Estimates, from a fitted model

# ML-estimated modulus of compression [GPa]; ML-estimated shear modulus [gigapascals]; ML-estimated Youngs modulus [GPa]; ML-estimated thermal conductivity [W/m·K]; ML-estimated Debye temperature Θ_D [K]
chalcopyrite BeGeAs2, 78, 55, 130, 36.2, 410
Sr2HgCu2Bi2O8, 67, 34.8, 90, 1.70, 270
Nb3H, 179, 58, 160, 24.6, 320
MoDyO4Br, 64, 26.2, 69, 2.70, 270
FePNCl4O4F, 16.0, 8.8, 22, 1.67, 230
IrLiO2, 139, 58, 150, 10.2, 370
Cs2Cu, 5.1, 2.24, 5.8, 5.7, 70
Ti1.0296Zn1.92Rh0.0104O4 (space group Fd-3m), 163, 63, 170, 2.81, 520
NaTl(SiO3)2, 90, 46.4, 120, 3.21, 440
NbC0.9447Ir0.0193, 296, 196, 460, 52, 760
ordered Cs0.5Li0.25Rb0.25F, 27.2, 11.9, 31, 0.58, 200
Li7CaAlC2O10, 66, 37.3, 90, 2.02, 590
SbH4As4O6Br, 24.4, 12.6, 32, 1.36, 230
HfBPt3, 230, 92, 240, 15.6, 270
W2AlNaO8, 105, 47.5, 120, 2.33, 390
Er2Si4P6C, 76, 51, 130, 3.83, 410
H6HfSr, 55, 38.8, 90, 3.74, 380
ordered Li0.5Na1.5SeO3, 37.7, 22.9, 57, 1.37, 360
Co4Fe, 174, 76, 200, 96, 430
ErSn0.85Ge1.15, 75, 41.9, 110, 18.9, 260
ScPH6C2BrO5, 22.5, 11.4, 29, 1.78, 300
CrC6S6, 13.6, 6.9, 18, 3.74, 220
NaC3, 38.9, 20.9, 50, 14.2, 410
Sc3P2Cs14O15F3, 35.9, 14.7, 39, 0.56, 200
Zr2GeC, 167, 94, 230, 25.8, 470
SnAgGd, 69, 40.4, 100, 2.24, 250
CoCr, 202, 107, 280, 43.5, 530
Co0.64Ni0.36TiO3, 179, 75, 200, 3.27, 570
Cs3H6Ga (space group R-3), 11.3, 7.4, 18, 1.06, 160
Ag4CeSb12 (space group Im-3), 59, 25.9, 68, 2.35, 200
SeV2, 108, 59, 150, 6.9, 390
Y3TaP3Au3O19, 103, 45.3, 120, 3.20, 360